ML estimates for known or invented materials (not simulated directly).

ML-r²SCAN+rVV10 run on monolayer MoTe2 on NbS2 finished: energy per unit area to separate the interface into unrelaxed slabs = 0.37 J/m2
ML-r²SCAN+rVV10 run on Ag(111)/single-layer PtS₂ contact finished: energy per unit area to separate the interface into unrelaxed slabs = 0.89 J/m2
ML-r²SCAN+rVV10 run on monolayer PtSe2 on Rh(111) finished: energy per unit area to separate the interface into unrelaxed slabs = 1.84 J/m2
ML-r²SCAN+rVV10 run on TiN(110)/single-layer GaS contact finished: energy per unit area to separate the interface into unrelaxed slabs = 1.87 J/m2
ML-r²SCAN+rVV10 run on Mo(100)/single-layer GaS contact finished: energy per unit area to separate the interface into unrelaxed slabs = 4.36 J/m2
ML-r²SCAN+rVV10 run on monolayer PtTe2 on Co(10-10) finished: energy per unit area to separate the interface into unrelaxed slabs = 1.63 J/m2
ML-r²SCAN+rVV10 run on Sn(100)/single-layer Bi₂Se₃ contact finished: energy per unit area to separate the interface into unrelaxed slabs = 0.40 J/m2
ML-r²SCAN+rVV10 run on monolayer PtS2 on Cu(100) finished: energy per unit area to separate the interface into unrelaxed slabs = 1.40 J/m2
ML-r²SCAN+rVV10 run on Hf(101̄0)/single-layer α-In₂Se₃ (tetrahedral In down) contact finished: energy per unit area to separate the interface into unrelaxed slabs = 5.87 J/m2
ML-r²SCAN+rVV10 run on AuAl₂(111)/single-layer BiOCl contact finished: energy per unit area to separate the interface into unrelaxed slabs = 0.35 J/m2
ML-r²SCAN+rVV10 run on PdBi₂/single-layer HfS₂ contact finished: energy per unit area to separate the interface into unrelaxed slabs = 0.41 J/m2
ML-r²SCAN+rVV10 run on Pd(100)/single-layer PbI₂ contact finished: energy per unit area to separate the interface into unrelaxed slabs = 1.61 J/m2
ML-r²SCAN+rVV10 run on Ru(101̄1)/single-layer WSe₂ contact finished: energy per unit area to separate the interface into unrelaxed slabs = 1.33 J/m2
ML-r²SCAN+rVV10 run on MoSi₂(110)/single-layer Sb₂Te₃ contact finished: energy per unit area to separate the interface into unrelaxed slabs = 1.23 J/m2
ML-r²SCAN+rVV10 run on PtTe₂/single-layer MoS₂ contact finished: energy per unit area to separate the interface into unrelaxed slabs = 0.28 J/m2
ML-r²SCAN+rVV10 run on VTe₂/single-layer WSi₂N₄ contact finished: energy per unit area to separate the interface into unrelaxed slabs = 0.29 J/m2
ML-r²SCAN+rVV10 run on Zn(101̄0)/single-layer GaS contact finished: energy per unit area to separate the interface into unrelaxed slabs = 0.31 J/m2
ML-r²SCAN+rVV10 run on Tl(0001)/single-layer MoS₂ contact finished: energy per unit area to separate the interface into unrelaxed slabs = 0.50 J/m2
ML-r²SCAN+rVV10 run on TiS₂/single-layer BiOBr contact finished: energy per unit area to separate the interface into unrelaxed slabs = 0.23 J/m2
ML-r²SCAN+rVV10 run on Zr(101̄0)/single-layer HfSe₂ contact finished: energy per unit area to separate the interface into unrelaxed slabs = 2.16 J/m2
ML-r²SCAN+rVV10 run on WSi₂(110)/single-layer SnSe₂ contact finished: energy per unit area to separate the interface into unrelaxed slabs = 2.58 J/m2
ML-r²SCAN+rVV10 run on NbS₂/single-layer phosphorene contact finished: energy per unit area to separate the interface into unrelaxed slabs = 0.36 J/m2
ML-r²SCAN+rVV10 run on Fe(110)/single-layer h-BN contact finished: energy per unit area to separate the interface into unrelaxed slabs = 1.15 J/m2
ML-r²SCAN+rVV10 run on Ir(100)/single-layer GaS contact finished: energy per unit area to separate the interface into unrelaxed slabs = 1.44 J/m2
ML-r²SCAN+rVV10 run on Au(111)/single-layer SnO contact finished: energy per unit area to separate the interface into unrelaxed slabs = 1.12 J/m2
ML-r²SCAN+rVV10 run on Al(111)/single-layer PdSe₂ contact finished: energy per unit area to separate the interface into unrelaxed slabs = 2.28 J/m2
ML-r²SCAN+rVV10 run on Y(101̄0)/single-layer MoSSe (Se side down) contact finished: energy per unit area to separate the interface into unrelaxed slabs = 1.78 J/m2
ML-r²SCAN+rVV10 run on monolayer WS2 on Ni(111) finished: energy per unit area to separate the interface into unrelaxed slabs = 1.23 J/m2
ML-r²SCAN+rVV10 run on As(0001)/single-layer BiOI contact finished: energy per unit area to separate the interface into unrelaxed slabs = 0.23 J/m2
ML-r²SCAN+rVV10 run on RuO₂(110)/single-layer BiOCl contact finished: energy per unit area to separate the interface into unrelaxed slabs = 0.43 J/m2
ML-r²SCAN+rVV10 run on monolayer phosphorene on Td-WTe2 finished: energy per unit area to separate the interface into unrelaxed slabs = 0.30 J/m2
ML-r²SCAN+rVV10 run on monolayer TiS3 on HfN(100) finished: energy per unit area to separate the interface into unrelaxed slabs = 3.55 J/m2